Estimates for ideal, clean interfaces

| crystal | method | remark | separation work [J/m²] |
|---|---|---|---|
| YPd<sub>3</sub> (111)/CaF<sub>2</sub> (111) interface | ML-estimated r2SCAN+rVV10 | this method failed a lab check: work of separation | 0.7 |
| Nb<sub>3</sub>Al<sub>2</sub>C (100)/MoSi<sub>2</sub> (001) interface | ML-estimated r2SCAN+rVV10 | - | 3.6 |